The numbers that follow are not calculations or measurements: all are machine-learned estimates of what the specified method would give. Some random noise has been added.

[estimated hybrid DFT (HSE06)] The interstitial detachment energy (cost of moving the added interstitial far from the cluster, all species neutral) for the vacancy-centred AsV cluster in elemental silicon-I after capturing the Nb_i defect is 2.9 eV.
Modelling La(111) deposited over 4.9e14 nitrogen atoms per square centimetre on TaB(111) (CrB type) (remark: not checked against measurements) with estimated DFT (r2SCAN), one finds that the relaxed film-substrate work of separation is 2.5 J m-2.
The estimated DFT (r2SCAN) prediction for the relaxed separation work (lower of the values for leaving the impurity on the film or on the substrate) of Sb(0001)/S-terminated Ti2SC(0001) (211 MAX type) with titanium impurities at 2.8e14 cm⁻² between film and substrate (remark: not checked against measurements) is 0.6 J m-2.
Estimated hybrid DFT (HSE06) | the indium-nitrogen pair (In<sub>Hf</sub>–N<sub>O</sub>) in o-hafnia (Pca2<sub>1</sub>) | association energy for neutral pair from neutral constituents (positive means attraction) | 0.7 eV
If estimated DFT (r2SCAN) is used for Tl(0001) in contact with ZrO2(-111) (baddeleyite structure) across an interface containing 12.8 atoms/nm² of boron (remark: not checked against measurements), the resulting relaxed separation work (lower of the values for leaving the impurity on the film or on the substrate) is 0.90 J m-2.
Q: What is the estimated hybrid DFT (HSE06) association energy (isolated defects minus complex) for neutral defects for a Li–Cr defect pair (Li(Ga)–Cr(i)) in GaSb? A: 1.73 eV.
Note on an interstitial gold atom added to a complex of one vacancy and one C on adjoining lattice sites in diamond cubic Si (Fd-3m): incremental binding energy (separate cluster and interstitial minus the combined complex, all neutral) with estimated hybrid DFT (HSE06) is 5.32 eV.
